Estimates, from a fitted model

# ML-estimated volume per atom [Å³]; ML-estimated formation enthalpy [eV atom⁻¹]; ML-estimated polycrystalline shear modulus [gigapascals]; ML-estimated bulk modulus B [GPa]
NbCoAs | 13.9 -0.58 90 188
C2ClCrKO4 | 16.9 -1.63 14.9 25.6
NbPdAs$_{2}$ | 16.7 -0.57 61 149
TmOF | 12.7 -4.23 74 144
AgSbF7 | 15.0 -1.95 10.2 18.8
GaSb0.2As0.8 (P-43m) | 24 -0.36 42.6 70
Ti$_{11}$Cu$_{21}$Pd$_{3}$ | 13.5 -0.18 53 139
CdPH$_{5}$N$_{2}$O$_{4}$ | 9.7 -1.13 16.1 34.1
MnH7C2NCl2Se2 | 14.0 -0.42 7.8 15.7
As2OsO2F14 | 14.3 -1.94 7.4 12.1
CaTc$_{2}$ | 18.6 0.07 44.6 144
Na$_{2}$Er$_{2}$B$_{2}$MoSe$_{10}$ | 23 -1.00 14.4 34.6
Br$_{2}$S$_{2}$O$_{7}$ | 17.1 -0.79 7.6 12.6
TbAsTe | 25 -1.32 43.6 76
Ni$_{0.5}$Sc$_{0.5}$Te$_{2}$ | 26 -0.66 22.5 40.6
AsO$_{7}$IF$_{6}$ | 15.3 -0.95 7.9 13.0